Estimates for ideal, clean interfaces

Crystal & Functional & W$_{sep}$ [J/m2] \\
\hline
cubic ZrIr$_{3}$ (111) grown on cubic aluminum (111) & ML-r2SCAN+rVV10 & 5 \\